Q: What does ML-DFT (r2SCAN) give for the (011) surface of SrCa3Sn4Se4O4 (Pnma) (from the bulk band edges)?
A: The ionization potential is 4.48 eV.